Estimates, from a fitted model

Columns: ML-estimated lattice parameter a [ångströms]; ML-estimated heat of formation [eV/atom]; ML-estimated θ_D [K]
Na6Mo2ClO8F [Fm-3m] is 8.64 -2.24 332
LiMnSbO4 [P4322] is 7.90 -2.01 478
Fe₁.₂₂Cr₀.₇₈O₃ [R3̄c, no. 167] is 5.420 -1.99 607
FeNi₂HgO₄ [Fm3̄m, no. 225] is 5.180 -1.14 305
CsRhO₂ [R3̄m, no. 166] is 4.138 -1.23 229
GeSeS [P3̄m1, no. 164] is 4.482 -0.40 196
Ho(SnOs)₂ [I4/mmm, no. 139] is 4.377 -0.29 234
Ce5CoPb3 [P63/mcm] is 10.48 -0.64 156
Li₂GaPd [F4̄3m, no. 216] is 6.042 -0.53 294
DyCuHgP₂ [P3̄m1, no. 164] is 4.071 -0.69 260
BeAs₂H₄O₄ [P4₁2₁2, no. 92] is 7.20 -1.17 298
Gd₉Al₃O₂ [P3̄m1, no. 164] is 5.799 -1.13 253
KCF₃TeO₃ [R3̄, no. 148] is 6.71 -1.87 219
BaCo₂Sn₂ [I4/mmm, no. 139] is 4.308 -0.28 237
PrRu4Bi12 [Im-3] is 9.66 -0.13 169
Dy₃Mg₀.₄₅₅Zn₀.₀₄₅SiS₇ [P6₃, no. 173] is 10.02 -1.88 307
NaBaH₃ [Pm3̄m, no. 221] is 4.472 -0.51 332
SrZn₃Ge₂O₆ [P3̄m1, no. 164] is 7.35 -1.91 333
RbMoAsBrO₅ [P4/nmm, no. 129] is 6.96 -1.76 221
SrAg4.95Cu0.05 [P6/mmm] is 5.911 -0.15 218
GdMg₂Fe₉ [P6₃/mmc, no. 194] is 6.91 -0.02 376
Mn₃Si₀.₀₉P₀.₉₁ [I4̄, no. 82] is 9.43 -0.44 423
EuHO [F4̄3m, no. 216] is 5.175 -2.14 310
CsFe(WO4)2 [P-3m1] is 5.830 -2.14 240